Al2Ge2O7 (space group P1, #1)
functional: ML-HSE06, on the structure from r2SCAN+U
electronic permittivity: 2.98

AlGd3MgTe7 (space group P6_3, #173)
functional: ML-r2SCAN and HSE06
electronic permittivity: 8.4

Na3Li3BrClO2 (space group Pm-3m)
functional: ML-r2SCAN
electronic permittivity: 2.81

AgBO8W2 (space group I-4, #82)
functional: ML-r2SCAN
electronic permittivity: 4.18

Ag2MnO6Te (space group R3, #146)
functional: ML-r2SCAN+U and HSE06
electronic permittivity: 5.09

nickel niobate (space group P1, #1)
functional: ML-r2SCAN+U and HSE06
electronic permittivity: 5.09

FrI2Tl (space group R-3m, #166)
functional: ML-HSEsol
electronic permittivity: 3.71

Ge2SeO (space group P21/m)
functional: ML-r2SCAN
electronic permittivity by r2SCAN: 9.2

calcium selenogallate (space group I422, #97)
functional: ML-HSE06
electronic permittivity: 6.22

Bi3O6Sm (space group Pa-3, #205)
functional: ML-r2SCAN
electronic permittivity by r2SCAN: 5.12

Al2Cr3CuSe8 (space group P2, #3)
functional: ML-r2SCAN
electronic permittivity by r2SCAN: 10.3

MnO3Sb (space group P-1, #2)
functional: ML-HSE06
electronic permittivity: 4.79

LaZnFeZrO6 (space group P-4)
functional: ML-r2SCAN+U and HSE06
electronic permittivity: 4.56

F6Na3Tl (space group Pna2_1, #33)
functional: ML-HSE06
electronic permittivity: 2.09

CuS3ScSn (space group Cmc2_1, #36)
functional: ML-r2SCAN
electronic permittivity by r2SCAN: 10.1

MnSe3Zn2 (space group Cc, #9)
functional: ML-r2SCAN
electronic permittivity by r2SCAN: 6.20